Crystal  Space group  Theory  Width of the largest phonon bandgap [1/cm]
Cu3TaTe4 (copper tantalum telluride)  P-42m  ML-r2SCAN meta-GGA  31
CoMgF5  P-1  ML-r2SCAN meta-GGA  10
Sc6SeO12  R-3  ML-r2SCAN meta-GGA  16
TiTaB  Fmmm  ML-r2SCAN meta-GGA  100
Sc2OS2  C2/m  ML-r2SCAN+rVV10  40
Cr2Sc4O9  P-3c1  ML-r2SCAN+U  9
CsFeSe2  Immm  ML-r2SCAN+rVV10  34
ZrHg2O4  I41/amd  ML-r2SCAN meta-GGA  51
Ba2Sn3IrO6  I41/acd  ML-r2SCAN meta-GGA  62
BeO (beryllium monoxide)  P63/m  ML-r2SCAN meta-GGA  1
PtY2Ge3  P6/mmm  ML-r2SCAN meta-GGA  14
GaIr2Ta2Sb  I-42d  ML-r2SCAN meta-GGA  0
TaSi  Pm-3m  ML-r2SCAN meta-GGA  72
HBO2 (metaboric acid)  P1  ML-r2SCAN meta-GGA  1272
NaAg(CO)2  C2/c  ML-r2SCAN meta-GGA  815
Li3CrF6  R3  ML-r2SCAN+U  25